Estimates, from a fitted model

Columns: ML-estimated bulk modulus K [GPa]; ML-estimated highest optical phonon frequency [cm⁻¹]; ML-estimated θ_D [kelvin]; ML-estimated thermal conductivity k [W/(m K)]
MgSnO3: 160 666 560 11.5
Sc2CoB2Rh5: 210 528 400 16.0
Co0.99Ni0.01: 190 269 460 139
Ga8Se: 55 231 260 21.7
MgSrO2: 110 514 540 5.7
Pd2W3N: 350 546 360 18.7
ScGeTe3: 32 314 190 1.54
P0.05Rh0.95Pb2F7: 49 615 220 0.69